These calculated values have been blurred a little, so none is exact.

Result for Al on Zn's site next to Si on Zn's site in wurtzite ZnO (P63mc), approximate r2SCAN level, minimum energy found with respect to the nearest pair for charge +3 and defect–defect distance 4.56 Å: -0.54 eV.
For N on O's site next to Sn on Ga's site in InGaZnO4 (P2/m, an ordered alloy), approximate r2SCAN gives the minimum energy found with respect to the nearest pair for charge 0 and defect–defect distance 3.92 Å as 0.63 eV.
For a system consisting of the C-Al pair (C_N–Al_Si) in sinoite (disilicon dinitride oxide), the approximate r2SCAN minimum energy found with respect to the nearest pair for charge -2 and defect–defect distance 3.21 Å is -0.9 eV.
For the Zn-Al pair (Zn_Ga–Al_Ga) in indium gallium zinc oxide (P2/m, an ordered alloy), approximate r2SCAN gives the minimum energy found with respect to the nearest pair for charge -1 and defect–defect distance 4.61 Å as 0.0 eV.
[approximate r2SCAN] The minimum energy found with respect to the nearest pair for charge -3 and defect–defect distance 4.51 Å for the vacancy-O pair (v_Ca–O_F) in cubic calcium difluoride (remark: O_F–v_Ca(-3) may not be converged; O_F–v_Ca can rearrange into a lower defect) is -0.83 eV.
The minimum energy found with respect to the nearest pair for charge -2 and defect–defect distance 3.45 Å that approximate r2SCAN assigns to Al on Ge's site next to N on O's site in rutile GeO2 (P42/mnm) is -0.8 eV.
The predicted minimum energy found with respect to the nearest pair for charge +1 and defect–defect distance 4.37 Å for the Y-O pair (Y_Al–O_N) in aluminium nitride, using approximate r2SCAN, is 0.60 eV.
The minimum energy found with respect to the nearest pair for charge 0 and defect–defect distance 4.52 Å that approximate r2SCAN assigns to Mg on Ga's site next to S on P's site in zinc-blende GaP (F-43m) is about 0.61 eV.
System: the Si-P pair (Si_Ga–P_N) in gallium(III) nitride; functional: approximate r2SCAN; minimum energy found with respect to the nearest pair for charge +1 and defect–defect distance 3.23 Å: 0.20 eV.
With approximate r2SCAN, the minimum energy found with respect to the nearest pair for charge +3 and defect–defect distance 3.81 Å for the vacancy-Sb pair (v_O–Sb_Sn) in cassiterite (stannic oxide) is about -0.24 eV.
